Approximate values: calculated results with some random noise added.

At the approximate HSE06 + spin-orbit coupling level, the valence band discontinuity ΔEv (positive if higher in AlAs0.6875P0.3125) for AlAsP (P content 31.25%)/AlGaAs (Al content 75%) (substrate: GaAs(001)) is about -0.24 eV.
The approximate HSE06 + spin-orbit coupling result for the valence band discontinuity ΔEv (positive if higher in Si0.75Ge0.25) of SiGe (Ge content 25%)/SiGe (Ge content 59.375%) (substrate: Si0.25Ge0.75(001)) is -0.35 eV.
With approximate dielectric-dependent hybrid + spin-orbit coupling, the valence band discontinuity ΔEv (positive if higher in β-Ga2O3) for β-Ga2O3/β-Al1.25In0.25Ga0.5O3 on β-Ga2O3(−201) (remark: this method failed a lab check: barrier for holes) is 0.26 eV.
The approximate HSE06 + spin-orbit coupling result for the valence band discontinuity ΔEv (positive if higher in Al0.4375Ga0.5625N) of AlGaN (Al content 43.75%)/InAlN (In content 18.75%) (substrate: GaN(0001)) (remark: this method failed a lab check: barrier for holes) is -0.21 eV.
Turning to CdS/CdS0.8125Se0.1875 on InP(001), the approximate HSE06 + spin-orbit coupling valence band discontinuity ΔEv (positive if higher in CdS) amounts to 0.0 eV.
Using approximate HSE06 + spin-orbit coupling, we find that the valence band discontinuity ΔEv (positive if higher in Al0.375Ga0.625P0.5Sb0.5) for Al0.375Ga0.625P0.5Sb0.5/Al0.75Ga0.25As0.375Sb0.625 (substrate: InP(001)) is -0.1 eV.
The value we adopt for the approximate HSE06 + spin-orbit coupling valence band discontinuity ΔEv (positive if higher in In0.75Al0.25P) of In0.75Al0.25P/InAs0.875P0.125 on InP(001) is -0.5 eV.
Approximate HSE06 + spin-orbit coupling | AlAs0.6875Sb0.3125/AlAs0.3125Sb0.6875 on InP(001) | valence band discontinuity ΔEv (positive if higher in AlAs0.6875Sb0.3125) | -0.42 eV
In the approximate HSE06 + spin-orbit coupling description of Si/Si0.5625Ge0.40625Sn0.03125 (substrate: Si(001)), the valence band discontinuity ΔEv (positive if higher in Si) is about -0.51 eV.
Note on InGaP (In content 12.5%)/AlGaAs (Al content 75%) (substrate: AlAs(001)): valence band discontinuity ΔEv (positive if higher in In0.125Ga0.875P) with approximate HSE06 + spin-orbit coupling is 0.13 eV.
In the case of Cd0.625Mg0.375Se/Hg0.625Zn0.375S0.1875Se0.625Te0.1875 on InP(001), the valence band discontinuity ΔEv (positive if higher in Cd0.625Mg0.375Se) from approximate HSE06 + spin-orbit coupling is -0.5 eV.
The approximate HSE06 + spin-orbit coupling prediction for the valence band discontinuity ΔEv (positive if higher in AlAs0.3125P0.6875) of AlAsP (P content 68.75%)/InAlP (In content 31.25%) (substrate: GaAs(001)) is about -0.2 eV.
Result for ZnSe/MgS0.9375Se0.0625 on ZnSe(001), approximate HSE06 + spin-orbit coupling level, valence band discontinuity ΔEv (positive if higher in ZnSe): 1.54 eV.
Q: What is the approximate HSE06 + spin-orbit coupling valence band discontinuity ΔEv (positive if higher in In0.3125Al0.3125Ga0.375Sb) for In0.3125Al0.3125Ga0.375Sb/GaSb (substrate: GaSb(001))? A: -0.2 eV.
We consider CaZr0.25Sn0.75O3/KTaO3 (substrate: KTaO3(001)), for which the approximate dielectric-dependent hybrid + spin-orbit coupling valence band discontinuity ΔEv (positive if higher in CaZr0.25Sn0.75O3) is -0.6 eV.
In the approximate HSE06 + spin-orbit coupling description of InGaAs (In content 25%)/InAlAs (In content 6.25%) (substrate: InP(001)), the valence band discontinuity ΔEv (positive if higher in In0.25Ga0.75As) is about 0.45 eV.
In approximate HSE06 + spin-orbit coupling, the valence band discontinuity ΔEv (positive if higher in In0.1875Ga0.8125N) associated with InGaN (In content 18.75%)/AlGaN (Al content 81.25%) (substrate: GaN(0001)) (remark: this method failed a lab check: barrier for holes) is about 0.5 eV.
The predicted valence band discontinuity ΔEv (positive if higher in In0.875Ga0.125P) for InGaP (In content 87.5%)/InAlAs (In content 12.5%) (substrate: In0.6875Al0.3125P(001)), using approximate HSE06 + spin-orbit coupling, is 0.2 eV.
